Estimated by a model fitted to DFT

1. RuSb₂(010) (Pnnm) deposited on Mg₃Sb₂(011̄1) (P3̄m1): estimated r2SCAN+rVV10 work of separation 0.85 J/m²
2. Hf₃AlN(001) (Cmcm) deposited on Pd₃Sn(111) (Pm3̄m): estimated r2SCAN+rVV10 work of separation 3.39 J/m²
3. TbMg(110) (Pm3̄m) deposited on MnAs(101̄0) (P6₃/mmc): estimated r2SCAN+rVV10 work of separation 2.07 J/m²
4. R3m GeTe(11-20) on I4/mmm Bi2O2Te(112): estimated r2SCAN+rVV10 work of separation 0.53 J/m²